# Machine-learning estimates for materials that may not exist (not first-principles results)

Calculations on Al4BaCu9 (No. 46) with ML-r²SCAN yield a shear modulus μ of 42.2 GPa.